Estimated by a model fitted to DFT

HfO2 (Pca21), Se_O-Sr_Hf pair
functional: ML-predicted HSE06
binding energy when E_F lies at the conduction band's bottom: 0.14 eV

bulk hexagonal BN, Lu on B's site next to W on B's site
functional: estimated HSE06
binding energy of the neutral pair: 0.87 eV

monoclinic ZrO2, complex of C on the O site and a Na interstitial
functional: estimated HSE06
defect-pair binding energy for C_O(+6) + Na_i(+1) → C_O–Na_i(+7): -0.64 eV

4H-SiC, F on C's site next to Se on C's site
functional: estimated HSE06
binding energy of the pair in charge state +2: 0.9 eV

θ-Al2O3 (C2/m), Li on the Al sublattice with a vacant O site as its nearest neighbour
functional: ML-predicted HSE06
complex binding energy, Li_Al(-2) + v_O(+2) → Li_Al–v_O(0): 3.29 eV

diamond-cubic Ge (Fd-3m), complex of an extra Na atom between lattice sites and a single Be interstitial at nearest-neighbour separation
functional: ML-HSE06
defect-pair binding energy for Be_i(0) + Na_i(+1) → Be_i–Na_i(+1): 0.46 eV

wurtzite GaN, interstitial C atom directly beside La at a site normally held by Ga
functional: ML-estimated HSE06
stabilization energy of the pair in La_Ga(0) + C_i(0) → La_Ga–C_i(0): 0.42 eV

HfZrO4 (Pc), nearest-neighbor pair of cadmium substituting for zirconium and carbon substituting for oxygen, an ordered alloy
functional: estimated HSE06
binding energy with the Fermi level at mid-gap: 2.88 eV

zinc-blende GaSb, Cr interstitial next to an empty Ga lattice site
functional: ML-predicted HSE06
charge-neutral pair binding energy: 1.9 eV

crystalline InGaZnO4, with Ga and Zn ordered in rows, one H atom in an interstitial position directly beside B on the Zn sublattice
functional: ML-predicted HSE06
binding energy (positive if they attract) (between neutral defects): 0.19 eV

rutile SnO2 (P42/mnm), Si on Sn's site next to interstitial Cu
functional: ML-estimated HSE06
binding energy (positive if they attract) (between neutral defects): 0.68 eV

monoclinic Ga2O3, substitutional Re on the Ga sublattice beside substitutional C on the O sublattice
functional: ML-HSE06
neutral binding energy: 1.66 eV

rock-salt MgO, Ag_Mg-Re_Mg pair
functional: ML-estimated HSE06
energy lowering upon pairing, Ag_Mg(0) + Re_Mg(+3) → Ag_Mg–Re_Mg(+3): 0.16 eV

diamond cubic Si (Fd-3m), P on Si's site next to interstitial Cu
functional: ML-predicted HSE06
neutral-state association energy: 0.45 eV

Si2N2O (Cmc21), Te_N substitution paired with Te on the O site
functional: surrogate HSE06
charge-conserving binding energy for Te_N(+1) + Te_O(0) → Te_N–Te_O(+1): 0.32 eV

cubic Sc2O3, Sn_Sc-Zr_Sc pair
functional: estimated HSE06
binding energy (positive if they attract) (between neutral defects): 1.82 eV

HfSiO4 (I41/amd), Mo at a site normally held by Si adjacent to the Y_Hf substitutional defect
functional: ML-HSE06
association energy for Mo_Si(+2) + Y_Hf(-1) → Mo_Si–Y_Hf(+1): 0.74 eV

A-type La2O3, first-neighbour pair formed by one H atom in an interstitial position and substitutional P on the O site
functional: estimated HSE06
binding energy for P_O(+1) + H_i(+1) → P_O–H_i(+2): 0.73 eV

α-quartz SiO2 (P3221), Be atom occupying a Si site next to Li on the Si site
functional: ML-estimated HSE06
stabilization energy of the pair in Be_Si(-2) + Li_Si(-1) → Be_Si–Li_Si(-3): -0.44 eV

bromellite (BeO), N interstitial and Cl occupying one O site on neighbouring sites
functional: ML-predicted HSE06
binding energy evaluated at mid-gap: 1.5 eV

zinc-blende GaAs (F-43m), complex of substitutional La on the Ga sublattice and Mg substituting for Ga
functional: estimated HSE06
equilibrium binding energy at the conduction band's bottom: 0.02 eV

zinc-blende ZnS, complex of a single Li atom replacing Zn and the Cl-on-S substitution at nearest-neighbour separation
functional: ML-estimated HSE06
stabilization energy of the pair in Cl_S(+1) + Li_Zn(-1) → Cl_S–Li_Zn(0): 0.85 eV

wurtzite ZnO (P63mc), Al on Zn's site next to interstitial K
functional: ML-HSE06
binding energy, neutral complex from neutral partners: -0.52 eV

rhombohedral perovskite LaAlO3, Ni_Al-Ti_Al pair
functional: estimated HSE06
binding energy at E_F = the conduction band's bottom: 0.07 eV

wurtzite AlN (P63mc), Li at an interstitial site and Mo occupying one Al site on neighbouring sites
functional: surrogate HSE06
binding energy (positive if they attract) (Mo_Al(+1) + Li_i(+1) → Mo_Al–Li_i(+2)): -0.36 eV

CuAu-type InGaAs2, single Ag atom replacing Ga and Zr occupying one Ga site side by side, an ordered alloy
functional: ML-predicted HSE06
fixed-charge binding energy for Ag_Ga(-2) + Zr_Ga(+1) → Ag_Ga–Zr_Ga(-1): 0.53 eV

fluorite CaF2, single Li interstitial and the Li-on-Ca substitution side by side
functional: ML-HSE06
binding energy with the Fermi level at the conduction band's bottom: 0.32 eV

beta-Si3N4, Sr in place of one Si atom paired with Ti substituting for Si
functional: surrogate HSE06
complex binding energy, Sr_Si(0) + Ti_Si(0) → Sr_Si–Ti_Si(0): 0.68 eV

cubic BAs (F-43m), K_i-O_i complex
functional: surrogate HSE06
fixed-charge binding energy for K_i(+1) + O_i(0) → K_i–O_i(+1): 0.43 eV

tetragonal SrTiO3, complex of Sb replacing a Ti atom and a H_i interstitial
functional: ML-predicted HSE06
fixed-charge binding energy for Sb_Ti(+1) + H_i(+1) → Sb_Ti–H_i(+2): -0.13 eV

zinc-blende SiGe, Sb in place of one Ge atom next to a Ni interstitial, an ordered alloy
functional: ML-HSE06
pair binding energy at total charge +1: 0.01 eV

bixbyite In2O3, Br occupying one O site immediately neighbouring the Si_O substitutional defect
functional: estimated HSE06
binding energy with the Fermi level at the conduction band's bottom: 0.7 eV